Estimates for ideal, clean interfaces

Crystal & Method & Remark & Work of separation [J/m²] \\
\hline
tetragonal Hf2Si (211)/monoclinic Ga2O3 (100) & ML-r2SCAN+rVV10 & this method failed a lab check: work of separation & 1.58 \\
hexagonal NbAu2 (10-10)/rhombohedral Sr2NI (0001) & ML-r2SCAN+rVV10 & this method failed a lab check: work of separation & 0.74 \\
orthorhombic Nb2C (100)/loellingite FeAs2 (001) & ML-r2SCAN+rVV10 & this method failed a lab check: work of separation & 3.22 \\
TaN (11-20) [P-62m]/α-MoB (001) & ML-r2SCAN+rVV10 & - & 2.71 \\